According to ML-r2SCAN+rVV10 on a learned potential's paths, Tl migration by the vacancy mechanism in TlCo5Cl11 (space group C2/m) (charge: 1, path: the easiest) has an E_m of 0.98 eV.
According to ML-HSE06 with spin–orbit coupling, the In0.4375Ga0.5625As/GaAs0.375P0.625 interface on AlAs(001) (remark: this method failed a lab check) has a valence-band offset (In0.4375Ga0.5625As minus GaAs0.375P0.625) of 0.30 eV.
At the ML-HSE06 level, Cd4NiS5 (space group I-4, #82) shows an estimated band gap of 1.98 eV.
At the ML-r2SCAN level, LiY3Ti21Ni7S48 (space group Cmmm) shows a formation enthalpy of -1.49 eV per atom.
At the ML-r2SCAN+rVV10 level, amorphous Zr44Nb39Ti13Al4 oxide (remark: a learned potential made the glass) shows an elastic modulus (E) of 108 GPa.
According to an ML model of the study of adsorption in HSE06+D4 (starting from r2SCAN's structures), a BaNi2Ge3O10(0 1 0) slab (space group P2/c, #13) has a HSE06-D4 E_ad of N of 2.24 eV.
At the ML-r2SCAN+rVV10 with HSE06 band edges level, Br at the Te position in BaBiTe3 (space group P21/c, #14) (under the most favorable growth conditions for the defect) (remark: further charges may be stable) shows a formation energy (E_F = E_g/2) of 0.64 eV.
At the ML-HSE06 level, MgO2Br2 (space group C2/c, #15) shows an estimated band gap of 3.27 eV.